# Surrogate-model predictions (not calculations)

## Nb$_{3}$As(PO$_{4}$)$_{6}$ (R3, No. 146)
ML-r²SCAN results
12 component of the elastic stiffness tensor in Voigt notation: 26 GPa

## Hf$_{5}$Th$_{5}$Ir$_{12}$Rh$_{8}$ (F$\bar{4}$3m, No. 216)
ML-r²SCAN results
spin polarisation of the current: 5 %

## Gd$_{12}$PbO$_{20}$ (I23, No. 197)
ML-r²SCAN results
stabilisation energy of the electron polaron: 135 meV

## P-6m2 MoP(10-11) on F-43m ZnS(110)
ML-r2SCAN+rVV10 results
minimum atom–atom distance between film and substrate: 2.36 Å

## Ca$_{3}$ZnFe$_{6}$Ge$_{2}$Ru$_{12}$ (Cmm2, No. 35)
ML-r²SCAN results
μ$_{0M}$: 0.010 T

## SrMg2Pd2B (P4/mmm)
ML-r²SCAN results
D(E$_{F}$): 0.478 per eV per atom

## CuCrAs$_{2}$S$_{6}$ (P$\bar{3}$1c, No. 163)
ML-r2SCAN+rVV10 shifted to the HSE06 gap results
optical birefringence (λ → ∞): 0.52

## Sn4As (R-3m)
ML-r²SCAN results
perceptual lightness L*: 92.8

## RaTa2O6 (C2/m)
ML-r2SCAN shifted to the HSE06 gap results
index of refraction along c at a wavelength of 589 nm: 1.93

## Na$_{6}$As$_{2}$Te$_{3}$S (C2/m, No. 12)
ML-r2SCAN+rVV10 results
longitudinal elastic wave velocity (v$_{l}$): 3.56 km/s

## YCuTeS (P2$_{1}$/c, No. 14), vanadium substitutional on copper, in the growth that favours it most
ML-r2SCAN with HSE06 band edges results
remark: further charges may be stable
formation energy E$_{f}$ of the defect with charge +1 for a Fermi level at the top of the valence band: 0.98 eV

## HfCo$_{5}$Al$_{4}$ (C2/m, No. 12)
ML-r²SCAN results
longitudinal elastic wave velocity (v$_{l}$): 6.28 km/s

## Zn$_{3}$MoO$_{6}$ (Pban, No. 50)
ML-r²SCAN results
Fröhlich coupling constant α for holes: 4.2

## Os$_{2}$Ge$_{3}$S$_{3}$(0001) slab (R$\bar{3}$, No. 148), from the bulk band edges
ML-HSE results
CBM depth below vacuum: 3.74 eV

## SrCaMnSe$_{3}$ (R3, No. 146)
ML-r²SCAN results
intensity of the strongest infrared line: 330 km/mol

## Cu2GeO4 (P4122)
ML-r²SCAN results
longitudinal piezoelectric g constant maximised over direction: 1 mV m/N

## MgMnTi(PO$_{4}$)$_{2}$F$_{2}$ (P$\bar{1}$, No. 2)
ML-r2SCAN+U results
density of states effective mass for electrons: 15.0 m0

## Ga$_{5}$O$_{2}$F$_{11}$ (P$\bar{3}$1m, No. 162)
ML-r²SCAN results
vibrational free energy at 1000 K: -232 meV per atom

## Zr2Co3Zn (P4/mmm)
ML-r²SCAN results
solar absorptance of an opaque sample: 46.1 %

## SrAuO$_{2}$ (C2/m, No. 12)
ML-r²SCAN results
m$_{h}$* (∥ c): 1.93 m0

## Ag$_{2}$Al$_{2}$Te$_{3}$S (C2, No. 5), N$_{\mathrm{Te}}$ center, in the growth that favours it most
ML-r2SCAN+rVV10 with HSE06 band edges results
remark: further charges may be stable
formation energy E$_{f}$ of the defect with charge -1 for a Fermi level at the top of the valence band: 3.53 eV

## amorphous Te$_{61}$Sb$_{34}$Ge$_{5}$
ML-r2SCAN+rVV10 results
remark: a learned potential made the glass
mean nearest-neighbour bond distance: 2.875 Å

## Pu2ClF6 (Immm)
ML-r2SCAN+U results
imaginary part of the dielectric function at 633 nm: 0.1

## AgScSeS (Cc, No. 9)
ML-r2SCAN+rVV10 and r2SCAN results
mean longitudinal optical phonon energy: 33.9 meV